Ca13La13Al28 (space group I4/mmm), (114) surface by ML-r2SCAN → work function φ 3.14 eV
VCrNi2Si2(1 0 -1) slab (space group P21/m) by ML-PBEsol → work function φ 4.53 eV
KTe2S5(0 0 1) slab (space group Immm) by ML-r2SCAN → work function φ 4.20 eV
BaPt2Si2(0 1 3) slab (space group Fddd) by ML-r2SCAN → work function φ 3.45 eV
Th2GeTe2(0001) slab (space group R-3m) by ML-r2SCAN+D4 → work function φ 5.35 eV
KIn3Ta3WO12(10-11) slab (space group R-3m) by ML-r2SCAN → work function φ 3.88 eV
Ag7Hg(0001) slab (space group R-3m) by ML-r2SCAN → work function φ 4.37 eV
Ti3V(10-11) slab (space group P63/mmc) by ML-r2SCAN → work function φ 3.75 eV
TiPd5Te(1 0 0) slab (space group P4/mmm) by ML-r2SCAN → work function φ 4.50 eV
Mn3In4(0 0 1) slab (space group Immm) by ML-r2SCAN → work function φ 4.14 eV
Cs2Pt2Sn (space group C2/c), (100) surface by ML-r2SCAN+rVV10 → work function φ 1.82 eV
YRhIr(1 0 1) slab (space group Imma) by ML-r2SCAN → work function φ 2.93 eV
Ba2IrO4 (space group I4/mmm), (001) surface by ML-r2SCAN+rVV10 → work function φ 1.97 eV
Sc4W4C7(10-17) slab (space group R3m) by ML-r2SCAN → work function φ 3.67 eV
Lu2NiIr3 (space group R-3m), (01-15) surface by ML-r2SCAN → work function φ 4.03 eV
La5Al4Sn3Pd6Pt3(2 4 1) slab (space group Cmme) by ML-r2SCAN → work function φ 3.66 eV